Estimates from a network trained on simulations for real and hypothetical materials (not calculations):

ML-GW (G0W0@r2SCAN) run on CaSrMgSbP in Cmc2_1, orthorhombic finished: estimated band gap = 1.90 eV
ML-DD-RSH-CAM run on YAl7Te16O44 in P1, triclinic, tellurium monovacancy (remark: further charges may be stable) finished: transition level above valence band (0/-1) = 2.15 eV
ML-r2SCAN+rVV10 with HSE06 band edges run on NaCl(110)/MnPS3(001) interface finished: valence offset (film less substrate) = -0.88 eV
ML-r2SCAN, quasi-harmonic to first order run on YMg3Co in P2_1/m, monoclinic finished: mean linear thermal expansion at 300 K by r2SCAN = 15.9 10⁻⁶/K
ML-r²SCAN run on CuAlSe2 in R-3m, (01-12) surface finished: ionization potential = 5.65 eV
ML-r2SCAN on a learned potential's paths run on TaSi2 in Fddd, orthorhombic, silicon interstitial migration, path: the easiest finished: migration barrier = 0.38 eV
ML-r²SCAN run on Zr5Ge2Te in I4/mcm, tetragonal finished: plasma frequency = 2.47 eV
ML-r2SCAN+rVV10 run on Si14H24Ag2F4O4S4 in P-1 finished: hole mass = 3.14 m_e
ML-r2SCAN+rVV10 with HSE06 band edges run on Ag3NbS4 in P-43m, Cl on S's site (remark: further charges may be stable) finished: transition level above valence band (0/-1) = 2.02 eV
ML-HSE06+D3 run on Cs2O in Fm-3m finished: estimated band gap = 2.44 eV
ML-r2SCAN+rVV10 with HSE06 band edges run on BeO(11-20)/BeO(10-10) interface finished: valence offset (film less substrate) = -0.13 eV
ML-r2SCAN+rVV10 run on Tc6B10H28C17O4 in P-1, triclinic finished: estimated band gap = 1.59 eV
ML-r2SCAN+rVV10 run on AlGa3N4(010) [wurtzite (11-20)] covered by KMnF3(100) (remark: this method failed a lab check) finished: work of separation = 1.77 J/m²
ML-r²SCAN run on ScTa2Fe9 in R-3m, rhombohedral finished: plasma frequency = 2.90 eV
ML-r²SCAN run on NdGaO3 in Pnma finished: electron effective mass = 0.44 m_e
ML-r2SCAN+rVV10 run on AlGaN2(010) [wurtzite (10-10)] covered by NdZn(111) (remark: this method failed a lab check) finished: work of separation = 2.48 J/m²
ML-r²SCAN run on (312) Y6Zn4Si21Pt37 surface in I4/m, tetragonal finished: surface energy = 1.36 J/m2
ML-r2SCAN with HSE06 band edges run on InAlN2 in I-42d, tetragonal, hydrogen in an interstitial position (remark: further charges may be stable) finished: transition level above valence band (+1/0) = 2.55 eV
ML-r2SCAN+rVV10 run on (100) MgIn2Se4 surface in P-42m, tetragonal finished: surface energy = 0.62 J/m2
ML-r2SCAN with HSE06 band edges run on Ba4Nb2TeO12 in R3m, Y on Ba's site (remark: further charges may be stable) finished: transition level above valence band (0/-1) = 3.82 eV
ML-r2SCAN+rVV10 run on CaHCl(001) covered by SrMg2As2(0001) (remark: this method failed a lab check) finished: work of separation = 0.33 J/m²
ML-r2SCAN+rVV10 with HSE06 band edges run on AuSn(10-10)/Li3Sb(100) contact (remark: this method failed a lab check) finished: electron barrier = 0.99 eV
ML-r2SCAN+rVV10 with HSE06 band edges run on CaMg2Sb2(0001)/CaZrO3(010) interface, coincidence cell 3 finished: valence offset (film less substrate) = 4.11 eV
ML-r2SCAN+D3 run on Se0.68Te0.19Si0.08Ge0.05 glass (remark: a learned potential made the glass) finished: formation energy = -0.08 eV/atom